Predictions of a model fitted to DFT for possibly hypothetical materials (not simulated directly)

Ac2NTe(001) (P4/nmm); ML-r²SCAN; surface energy per unit area: 0.3 J/m2
silicon boron aluminum oxynitride glass (B/(Si+B+Al) = 0.1, Al/(Si+B+Al) = 0.09, N/(N+O) = 0.14); ML-r2SCAN with HSE06's shift (remark: a learned potential made the glass; this method failed a lab check); predicted optical band gap (Tauc): 6.2 eV
interface of LaAlO3 with NaNbO3, pseudomorphic on LaAlO3(001); an ML model of a dielectric-dependent hybrid+SOC (remark: this method failed a lab check); VBM of the first layer relative to the second layer: 0.1 eV
Cs3In5Ga4 (I-4m2); ML-r2SCAN+rVV10; B0: 34 GPa
SrBe2O3 (Cmc21); ML-r2SCAN, quasi-harmonic to first order; mean linear thermal expansion coefficient at 300 K from r2SCAN: 8 10⁻⁶/K
NaCd4O4(112) (I4/m); ML-GGA-PBEsol; work function φ: 3.3 eV
NiMnZn (F-43m); ML-r²SCAN; intrinsic resistivity at 300 K: 8 uOhm cm
amorphous Ga42Sn34Si24 oxide; ML-r2SCAN with HSE06's shift (remark: a learned potential made the glass; this method failed a lab check); predicted optical band gap (Tauc): 3.2 eV
La3Ge2Si(100) (Pnma); ML-RPBE; N adsorption energy (RPBE): -1.3 eV
VIr2Pt8(010) (Immm); ML-r²SCAN; work function φ: 5.4 eV
a-HfO2 covered by crystalline NbRu; ML-r²SCAN (remark: a learned potential made the glass); work of adhesion Wad for rigid separation: 3.2 J/m2
Zr3Cu4Si2/GaN (000-1) interface; ML-r2SCAN with HSE06 band edges (remark: this method failed a lab check); Ec − EF at the interface: 0.8 eV
Ac6Zn7FePt8 (Immm), (114) surface; an ML model of the study of adsorption in HSE06 (starting from r2SCAN's structures); HSE06 adsorption energy of CO: -1.4 eV
AgSn (P63/mmc); ML-r2SCAN, quasi-harmonic to first order; mean linear thermal expansion coefficient at 300 K from r2SCAN: 19 10⁻⁶/K
Ca2InN (P63/mmc), (In_Ca + Ca_In) defect complex, charge: 0; ML-r²SCAN; E_f (close antisite pair): 2.0 eV
B (Im-3m), dilute Au solute; ML-r²SCAN; solution energy E_sol (elemental solute reference): 4.1 eV
K4Ge(P2S6)2 (C2/c); ML-r2SCAN+rVV10; B0: 17 GPa
SrMgPt(100) (Pnma); ML-r²SCAN; surface energy per unit area: 0.8 J/m2
a-HfO2 covered by Co3Ta, interfacial oxygen 4.5 nm⁻²; ML-r²SCAN (remark: a learned potential made the glass); work of adhesion Wad for rigid separation: 3.3 J/m2
Ba3Ge2C2 (C2/m); ML-r²SCAN; ωp: 2.3 eV
Ba4PdZn3 (Pmm2), neutral missing Zn atom, Zn-rich limit; ML-r²SCAN; defect formation enthalpy ΔHf: 0.4 eV
K3AlS3 (P21/c); ML-r²SCAN; effective mass of electrons: 0.4 m_0
Cs2Ba3P2OsPd6 (R3m); ML-r2SCAN+rVV10; shear modulus G: 14 GPa
interface of Al0.6875Ga0.3125As0.1875Sb0.8125 with MgSe1−xTex (x = 0.625), pseudomorphic on GaSb(001); ML-HSE06+SOC (remark: this method failed a lab check); VBM of the first layer relative to the second layer: 1.3 eV